Estimated by a model fitted to DFT

tetragonal SrHBr(001) on monoclinic Ga2O3(100) was studied in ML-r2SCAN+rVV10, where its work of separation W_sep equals 0.33 J/m^2.

Pm-3m TiRu(110) on P42/mnm MgH2(101) was studied in ML-r2SCAN+rVV10 (remark: this method failed a lab check: work of separation), where its work of separation W_sep equals 2.47 J/m^2.